Estimated by a model fitted to DFT

According to ML-HSE06, beryllium at a hafnium site paired with silicon in place of one hafnium atom in Hf0.5Zr0.5O2 in hafnia's polar orthorhombic form, with Hf and Zr in alternate (001) planes (remark: shallow levels aren't counted) has an energy of the -2/-4 transition above the valence band top of 5.25 eV.
At the ML-predicted HSE06 level, Mn on B's site next to Nb on B's site in bulk hexagonal BN (remark: shallow levels aren't counted) shows a (0/-1) level measured from the valence band maximum of 3.64 eV.
According to ML-predicted HSE06, the Mo_Ga-Ti_Ga complex in beta-Ga2O3 [C2/m] (remark: shallow levels aren't counted) has a ε(+4/+3) referenced to the valence band edge of 1.04 eV.
According to surrogate HSE06, a complex of substitutional Mg on the In sublattice and a K interstitial in crystalline InGaZnO4, with Ga and Zn ordered in rows (remark: shallow levels aren't counted) has a location of ε(+1/0) above the valence band edge of 0.12 eV.
At the surrogate HSE06 level, a complex of Ta substituting for Hf and W substituting for Hf in monoclinic HfO2 (remark: shallow levels aren't counted) shows a (+2/+1) level measured from the valence band maximum of 3.28 eV.
At the estimated HSE06 level, the 1NN complex of Re at a site normally held by Zr with substitutional Sr on the Zr site in monoclinic ZrO2 [P21/c] (remark: shallow levels aren't counted) shows a transition level for 0/-1 relative to the VBM of 3.2 eV.
According to ML-estimated HSE06, lanthanum substituting for aluminum paired with antimony at an aluminum site in corundum (Al2O3) (remark: shallow levels aren't counted) has a thermodynamic charge transition level (+3/+2) from the valence band of 0.11 eV.
At the estimated HSE06 level, Sc on Ce's site next to Ti on Ce's site in ceria (CeO2) [Fm-3m] (remark: shallow levels aren't counted) shows a position of the +2/+1 level above the VBM of 0.65 eV.
According to estimated HSE06, the H_i defect paired with Be at a site normally held by Ga at nearest-neighbour distance in zinc-blende GaAs (remark: shallow levels aren't counted) has a transition level above valence band (0/-2) of 1.34 eV.
At the estimated HSE06 level, a complex of the C_O substitutional defect and Be on the Si sublattice at nearest-neighbour separation in low quartz (SiO2) (remark: shallow levels aren't counted) shows a -2/-4 level relative to the VBM of 6.95 eV.
According to ML-predicted HSE06, interstitial Cr and an interstitial Cr atom side by side in zinc-blende ZnS [F-43m] (remark: shallow levels aren't counted) has a transition level above valence band (+2/+1) of 1.6 eV.
At the ML-estimated HSE06 level, the nearest-neighbour pair of W occupying one Ga site and the Ca_Ga substitutional defect in zinc-blende GaP (remark: shallow levels aren't counted) shows a transition level above valence band (+1/0) of 0.9 eV.
At the surrogate HSE06 level, a single B atom replacing C adjacent to the Pd_C substitutional defect in diamond (remark: shallow levels aren't counted) shows a position of the +1/0 level above the VBM of 1.42 eV.
At the ML-estimated HSE06 level, a complex of the Cu_i defect and the Mn interstitial at nearest-neighbour separation in cubic Sc2O3 [Ia-3] (remark: shallow levels aren't counted) shows an energy of the +2/+1 transition above the valence band top of 3.61 eV.
At the ML-predicted HSE06 level, the Li_i defect as a nearest neighbour of a single O interstitial in 4H-SiC (remark: shallow levels aren't counted) shows a +1/-1 ionization level above the VBM of 2.14 eV.
At the estimated HSE06 level, the N monovacancy immediately neighbouring Zn substituting for Si in sinoite (Si2N2O) (remark: shallow levels aren't counted) shows a transition level above valence band (-2/-3) of 5.65 eV.